Estimated by a model fitted to DFT

crystal; symmetry; system; functional; result
HfZrO4; Pc; N migration by the interstitial mechanism, ordered ferroelectric, charge +5; surrogate HSE06; rate-limiting migration barrier 1.22 eV
WSe2; -; In_int in the +1 charge state, bulk 2H; surrogate r2SCAN; hopping barrier for long-range diffusion 1.56 eV